Calculated results with some random noise added

{"formula": "wurtzite GaN", "case": "Mn_Ga-Zn_Ga complex", "xc": "approximate HSE06", "binding energy (positive if they attract) (Fermi level at mid-gap) [eV]": 0.41}
{"formula": "α-quartz SiO2", "case": "Hf on the Si site next to a F atom at an interstitial site", "xc": "approximate HSE06", "remark": "the host may rearrange around Hf_Si–F_i(0); Hf_Si–F_i can rearrange into a lower defect; F_i can rearrange into a lower defect", "neutral binding energy [eV]": 0.84}
{"formula": "zinc-blende GaAs", "case": "B_Ga-Zn_Ga complex", "xc": "approximate HSE06", "binding energy (attraction positive) for B_Ga(0) + Zn_Ga(-1) → B_Ga–Zn_Ga(-1) [eV]": -0.18}
{"formula": "theta-Al2O3", "case": "Ga replacing an Al atom paired with a V_Al vacancy", "xc": "approximate HSE06", "binding energy (positive if they attract) (Ga_Al(0) + v_Al(0) → Ga_Al–v_Al(0)) [eV]": -0.46}